* WO2 (space group P63/mmc), (0001) surface: ML-r2SCAN+D4 ionization potential 5.8 eV
* LiO (space group F-43m), (100) surface: ML-r2SCAN+rVV10 ionization potential 4.4 eV
* CuMg<sub>3</sub>O<sub>4</sub>(001) slab (space group Cmmm, No. 65): ML-r2SCAN ionization potential 4.4 eV
* Y3FeO6 (space group Cmc21), (010) surface: ML-r2SCAN ionization potential 5.6 eV
* AgHgSeI (space group Pmma), (001) surface: ML-r2SCAN+rVV10 ionization potential 5.9 eV
* Zr3N4 (space group Fd-3m), (100) surface: ML-r2SCAN ionization potential 4.6 eV
* CaTiO<sub>3</sub> (calcium titanium oxide) (space group Pnma, No. 62), (100)-oriented surface: ML-r2SCAN+rVV10 ionization potential 6.7 eV
* Na<sub>2</sub>AgVSe<sub>4</sub>(001) slab (space group Fddd, No. 70): ML-r2SCAN+rVV10 ionization potential 5.2 eV
* Sr2CaWO6 (space group Fm-3m), (110) surface: ML-r2SCAN ionization potential 5.4 eV
* RbCdAs(112) slab (space group P4/nmm, No. 129): ML-r2SCAN ionization potential 3.1 eV
* Ta<sub>2</sub>SbAsO<sub>10</sub>(100) slab (space group C2/m, No. 12): ML-r2SCAN ionization potential 7.6 eV
* GdSbI6 (space group R3), (2-1-16) surface: ML-r2SCAN+rVV10 ionization potential 6.4 eV
* SrInGeAsO<sub>8</sub>(13-1) slab (space group Cm, No. 8): ML-r2SCAN+rVV10 ionization potential 6.8 eV
* Bi4I3BrO4 (space group R-3m), (01-15) surface: ML-r2SCAN ionization potential 6.0 eV
* NaTaTiO<sub>5</sub>(100) slab (space group C2/c, No. 15): ML-r2SCAN ionization potential 6.8 eV
* TlGeCl3 (space group P212121), (001) surface: ML-r2SCAN+rVV10 ionization potential 6.4 eV